Machine-learning estimates, not calculations

1. sapphire (alumina), Ta–Ga complex (Ta_{Al}–Ga_{Al}): estimated HSE06 (remark: shallow levels aren't counted) transition level below conduction band (+1/0) 2.34 eV